Predictions of a model fitted to DFT for real and hypothetical materials (not first-principles results).

ML-r2SCAN meta-GGA run on Be2In3Al2Ge2N9 (Pna21) finished: formation energy = -0.7 eV/atom
ML-r2SCAN meta-GGA run on tetragonal Mn16Cd3SnSe24S8 (No. 123) finished: formation energy = -0.7 eV/atom
ML-DFT-LDA run on monoclinic Co3NiAg8 (No. 12) finished: formation energy = 0.2 eV/atom
ML-r2SCAN+rVV10 run on monoclinic Os2AuF8 (No. 10) finished: formation energy = -1.5 eV/atom